Surrogate-model predictions

1. tetragonal ZrSiSe(001) on orthorhombic GdAlO₃(001): surrogate r2SCAN+rVV10 (remark: this method failed a lab check: work of separation) W_sep 0.48 J/m2
2. tetragonal Nb₃Si₂(100) on orthorhombic Cu₃Sn(001): surrogate r2SCAN+rVV10 W_sep 2.99 J/m2
3. rhombohedral Sr₂NI(0001) on rhombohedral MgAl₂Se₄(0001): surrogate r2SCAN+rVV10 W_sep 0.14 J/m2
4. tetragonal Nb₅Si₃(110) on hexagonal YSi₂(112̄0): surrogate r2SCAN+rVV10 W_sep 3.33 J/m2
5. tetragonal Sr₂TiO₄(001) on tetragonal ThCl₄(001): surrogate r2SCAN+rVV10 W_sep 0.89 J/m2
6. tetragonal HfSiS(001) on cubic BN(100): surrogate r2SCAN+rVV10 (remark: this method failed a lab check: work of separation) W_sep 2.07 J/m2
7. cubic YAg(100) on hexagonal InN(101̄0): surrogate r2SCAN+rVV10 (remark: this method failed a lab check: work of separation) W_sep 2.99 J/m2
8. cubic SrZrO₃(100) on rhombohedral KYS₂(101̄4): surrogate r2SCAN+rVV10 W_sep 1.48 J/m2